Surrogate-model predictions

Task: estimate the surrogate r²SCAN result for Mn_i migration in germanium oxide (P42/mnm) (rutile, 2+ charge state).
Answer: migration barrier 0.48 eV

Q: What does ML-predicted HSE give for an Ag substitutional on Zn adjacent to C in an interstitial position in zinc(II) oxide?
A: The binding energy (isolated defects minus complex) for Ag_Zn^0 + C_i^+2 → (Ag_Zn-C_i)^+2 is 0.8 eV.

Q: What does estimated HSE give for a P substitutional on As adjacent to a Sr substitutional on Ga in gallium(III) arsenide (remark: shallow levels aren't counted)?
A: The (+1/0) charge transition level above the VBM is 0.07 eV.

Task: estimate the surrogate HSE result for a Li substitutional on Zr adjacent to O on the Zr site in monoclinic zirconium oxide (P21/c) (remark: shallow levels aren't counted).
Answer: (-4/-5) charge transition level above the VBM 3.88 eV

Task: estimate the surrogate HSE result for Cd on Hf's site next to Y on Hf's site in HfZrO4 (Pc) (an ordered alloy) (remark: shallow levels aren't counted).
Answer: (0/-1) charge transition level above the VBM 0.88 eV

Task: estimate the surrogate HSE result for an As substitutional on N adjacent to a native N interstitial in aluminum nitride.
Answer: binding energy (isolated defects minus complex) for neutral pair from neutral constituents 0.61 eV

Task: estimate the ML-estimated HSE result for C in an interstitial position adjacent to Li in an interstitial position in silicon (remark: shallow levels aren't counted).
Answer: (0/-1) charge transition level below the CBM 0.09 eV

Q: What does surrogate HSE give for N in an interstitial position adjacent to Na in an interstitial position in alpha-quartz silicon dioxide (P3221)?
A: The binding energy (isolated defects minus complex) for N_i^-1 + Na_i^-1 → (N_i-Na_i)^-2 is 0.19 eV.

Q: What does ML-HSE give for Ga on Hf's site next to P on Hf's site in HfSiO4 (I41/amd)?
A: The binding energy (isolated defects minus complex) for neutral pair from neutral constituents is 4.81 eV.

Q: What does surrogate r²SCAN give for diffusion of Sn-site Fe via Sn vacancies in stannic oxide (P42/mnm) (rutile, 4- charge state)?
A: The migration barrier is 2.59 eV.

Q: What does ML-estimated HSE give for a Hf substitutional on Al adjacent to a Mn substitutional on Al in sapphire (aluminium oxide) (remark: shallow levels aren't counted)?
A: The (+2/+1) charge transition level above the VBM is 1.66 eV.

Task: estimate the ML-estimated r²SCAN result for diffusion of O-site Br via O vacancies in lanthanum(III) oxide (P-3m1) (hexagonal, 1+ charge state).
Answer: migration barrier 2.6 eV

Task: estimate the estimated HSE result for an Al substitutional on Hf adjacent to N in an interstitial position in hafnium dioxide (Pca21) (remark: shallow levels aren't counted).
Answer: (-1/-2) charge transition level above the VBM 3.08 eV

Q: What does ML-estimated HSE give for C on O's site next to Cl on O's site in bixbyite In2O3 (Ia-3)?
A: The binding energy (isolated defects minus complex) for neutral pair from neutral constituents is 0.11 eV.

Task: estimate the ML-predicted HSE result for Be in an interstitial position adjacent to Be in an interstitial position in gallium(III) phosphide.
Answer: binding energy (isolated defects minus complex) for Be_i^0 + Be_i^+2 → (Be_i-Be_i)^+2 1.06 eV

Task: estimate the ML-estimated HSE result for a Sc substitutional on Ti adjacent to a vacancy on the O sublattice in anatase (titania).
Answer: binding energy (isolated defects minus complex) for Sc_Ti^0 + V_O^+2 → (Sc_Ti-V_O)^+2 -0.05 eV

Q: What does estimated HSE give for a Sc substitutional on Zn adjacent to Cu in an interstitial position in zinc-blende ZnS?
A: The binding energy (isolated defects minus complex) for Sc_Zn^+1 + Cu_i^-1 → (Sc_Zn-Cu_i)^0 is 1.07 eV.

Q: What does estimated HSE give for a Nb substitutional on Si adjacent to Mn in an interstitial position in sinoite (disilicon dinitride oxide) (remark: shallow levels aren't counted)?
A: The (+1/0) charge transition level above the VBM is 3.34 eV.

Task: estimate the surrogate r²SCAN result for interstitial vanadium diffusion in gallium antimonide (neutral charge state).
Answer: migration barrier 0.9 eV

Task: estimate the surrogate HSE result for a Cl substitutional on S adjacent to F in an interstitial position in tungstenite (tungsten disulphide) (P63/mmc).
Answer: binding energy (isolated defects minus complex) for Cl_S^+1 + F_i^-1 → (Cl_S-F_i)^0 0.76 eV

Q: What does ML-r²SCAN give for Mn migration by the interstitial mechanism in GaN (P63mc) (wurtzite, charge +4)?
A: The migration barrier is 1.88 eV.

Q: What does ML-predicted HSE give for Al at a substitutional site adjacent to Ni in an interstitial position in germanium?
A: The binding energy (isolated defects minus complex) for Al_Ge^-1 + Ni_i^0 → (Al_Ge-Ni_i)^-1 is 0.18 eV.

Q: What does surrogate r²SCAN give for Ti_i migration in tungsten diselenide (P63/mmc) (bulk 2H, 1+ charge state)?
A: The migration barrier is 1.63 eV.

Q: What does ML-predicted HSE give for a Ca substitutional on Ga adjacent to a Na substitutional on Ga in beta-gallia?
A: The binding energy (isolated defects minus complex) for Ca_Ga^-1 + Na_Ga^-2 → (Ca_Ga-Na_Ga)^-3 is -0.78 eV.

Q: What does estimated HSE give for Ag on Mo's site next to interstitial O in 2H-MoS2 (P63/mmc)?
A: The binding energy (isolated defects minus complex) for neutral pair from neutral constituents is 0.2 eV.

Q: What does ML-estimated HSE give for a F substitutional on N adjacent to Cu in an interstitial position in cubic boron nitride?
A: The binding energy (isolated defects minus complex) for F_N^+2 + Cu_i^+1 → (F_N-Cu_i)^+3 is -1.4 eV.

Task: estimate the ML-predicted HSE result for a Pt substitutional on C adjacent to N in an interstitial position in 4H-silicon carbide (P63mc).
Answer: binding energy (isolated defects minus complex) for Pt_C^+2 + N_i^+1 → (Pt_C-N_i)^+3 1.08 eV

Q: What does estimated HSE give for a Ba substitutional on In adjacent to a Sn substitutional on In in CuAu-type InGaAs2 (ordered arrangement of the alloy atoms)?
A: The binding energy (isolated defects minus complex) for neutral pair from neutral constituents is 0.91 eV.

Task: estimate the estimated HSE result for Ga on La's site next to interstitial Mn in rhombohedral LaAlO3 (R-3c).
Answer: binding energy (isolated defects minus complex) for Ga_La^0 + Mn_i^+4 → (Ga_La-Mn_i)^+4 1.29 eV

Task: estimate the ML-predicted HSE result for Ag_i migration in SiGe (F-43m) (ordered zinc-blende, neutral charge state).
Answer: migration barrier 0.53 eV

Task: estimate the estimated HSE result for an I substitutional on Te adjacent to Cr in an interstitial position in cadmium telluride.
Answer: binding energy (isolated defects minus complex) for neutral pair from neutral constituents 0.23 eV